Q: What does ML-DFT-r2SCAN give for tetragonal LaPdIn5 in P4/mmm?
A: The C33 is 110 GPa.

Task: estimate the ML-DFT-r2SCAN result for triclinic Mg2CuSi3Se4 in P-1 (temp. 300 K).
Answer: four-phonon percentage of the total scattering rate of heat-carrying phonons 14.0